Estimates, from a fitted model

Columns: ML-estimated static dielectric constant ε(0); ML-estimated formation enthalpy per atom [eV/atom]; ML-estimated high-frequency dielectric constant; ML-estimated polycrystalline bulk modulus [GPa]
Cs7NbP4: 11.5 -0.59 5.7 16
Ca3Sr2Ta4S15: 31.9 -1.61 7.6 54
K0.6Rb0.4MgP3O9: 5.9 -2.65 2.38 56
Ba0.04Sr1.96Fe0.97Te0.89O6: 18.6 -2.38 4.34 160
BrLi3O3 (I4cm, No. 108): 7.1 -1.38 2.90 39
As3Bi5Cu3O18: 14.8 -1.31 4.38 62
K2O8PdS2: 5.2 -1.73 2.62 27
Ba6CeIrO14Ti2: 29.7 -3.09 4.54 110